{"compound": "LaMg3Al13Ir", "space_group": "C2/m", "method": "ML-r²SCAN", "cell volume per atom [Å³ per atom]": 18.0}
{"compound": "orthorhombic Na₅CO₄", "space_group": "#31", "method": "ML-r2SCAN+U and HSE06", "highest electromechanical coupling constant K² (thickness mode) [%]": 1.92}
{"compound": "orthorhombic SrPtDyAl₅", "space_group": "#44", "method": "ML-r²SCAN", "real part of the dielectric function at 633 nm": -0.1}
{"compound": "LaRhH", "space_group": "P63/mmc", "method": "ML-r²SCAN", "absorption cross section per unit volume of a small sphere in water from 400 to 700 nm [μm²/μm³]": 16.3}
{"compound": "orthorhombic CaYPd₂Al₄", "space_group": "#38", "method": "ML-r²SCAN", "bandwidth of hyperbolic dispersion [eV]": 0.000}
{"compound": "Fm-3m Al(100) on Fm-3m CaO(100)", "method": "ML-r2SCAN+rVV10 with HSE06 band edges", "remark": "this method failed a lab check", "φBp [eV]": 3.70}
{"compound": "Ir₂Si contact on Ge(001)", "method": "ML-r2SCAN with HSE06 band edges", "remark": "this method failed a lab check", "φBp [eV]": -0.02}
{"compound": "Y6SiPb2Bi3", "space_group": "C2/m", "method": "ML-r²SCAN", "average interband dielectric loss factor ε″ over the 800–2500 nm band": 16.9}
{"compound": "orthorhombic Si₃O₄", "space_group": "#55", "system": "temp. 300 K", "method": "ML-r²SCAN", "median relaxation time of heat-carrying phonons [ps]": 9.6}
{"compound": "FrRb5F6", "space_group": "C2/m", "method": "ML-r²SCAN", "electron effective mass me* along the c direction [mₑ]": 0.46}
{"compound": "tetragonal YBOS₂", "space_group": "#129", "system": "temp. 300 K", "method": "ML-r2SCAN+rVV10", "heat-capacity-weighted mean anharmonic linewidth relative to frequency (%)": 1.68}
{"compound": "Ti5Zn4", "space_group": "P41212", "method": "ML-r²SCAN", "cohesive energy (E_coh) [eV atom⁻¹]": 3.46}